ZnIr2SeS3 in Pm
functional: ML-HSE06
estimated lowest direct energy gap with spin–orbit effects: 1.79 eV

aluminum tin molybdenum oxide (Al2SnMoO8) in Cmmm
functional: ML-r2SCAN
estimated lowest direct energy gap with spin–orbit effects: 1.38 eV

LiAcSbH in P4/nmm
functional: ML-r2SCAN
estimated lowest direct energy gap with spin–orbit effects: 0.66 eV

ordered Rb2AgSb0.5As0.5 in P-6m2
functional: ML-r²SCAN+rVV10
estimated lowest direct energy gap with spin–orbit effects: 1.19 eV

Ag2NiSnF8 in P-1
functional: ML-HSE06
estimated lowest direct energy gap with spin–orbit effects: 3.07 eV

BiMo7Se8Cl8 in F-43m
functional: ML-HSE06
estimated lowest direct energy gap with spin–orbit effects: 1.26 eV

francium potassium mercury hydride (FrK2HgH5) in I4/mcm
functional: ML-r2SCAN
estimated lowest direct energy gap with spin–orbit effects: 3.16 eV

TlSnCl2F in P2_1/m
functional: ML-HSE06
estimated lowest direct energy gap with spin–orbit effects: 3.77 eV

K2BaMg3PO4F7 in P21/m
functional: ML-HSE06
estimated lowest direct energy gap with spin–orbit effects: 6.99 eV

RhSeCl in C2/m
functional: ML-GW (G0W0 from r²SCAN)
estimated lowest direct energy gap with spin–orbit effects: 1.79 eV

Zn2Si2NP3 in C2
functional: ML-GW (G0W0 from r²SCAN)
estimated lowest direct energy gap with spin–orbit effects: 2.36 eV

LiMoO2(AsO4) in P-1
functional: ML-HSE06
estimated lowest direct energy gap with spin–orbit effects: 4.37 eV

Na4HfS4 in P-1
functional: ML-r²SCAN+rVV10
estimated lowest direct energy gap with spin–orbit effects: 3.58 eV

AcCdSbO in P4/nmm
functional: ML-r2SCAN
estimated lowest direct energy gap with spin–orbit effects: 0.60 eV

tin zirconium oxide (SnZrO3) in Pnma
functional: ML-HSE06
estimated lowest direct energy gap with spin–orbit effects: 3.00 eV

CsLiMgPo2 in I-4m2
functional: ML-HSE06
estimated lowest direct energy gap with spin–orbit effects: 1.63 eV